Estimates, from a fitted model

For each compound: ML-estimated thermal conductivity [W/m·K]; ML-estimated formation enthalpy [eV/atom]; ML-estimated Debye temperature [K]
RbZn₂S₃: 2.37 -1.14 258
NaTl₂F₃: 0.72 -2.08 175
NdCrTe₃: 1.12 -1.02 212
Mg₂Si₀.₈₂Ge₀.₁₈ (Fm3̄m): 4.12 -0.25 554
Gd₃InO₆: 4.43 -3.33 368
Rb₂AgAs: 0.85 -0.41 143
RbLu(WO4)2: 2.71 -2.68 292
EuCu0.3Ag0.7Sb (P63/mmc): 1.50 -0.80 206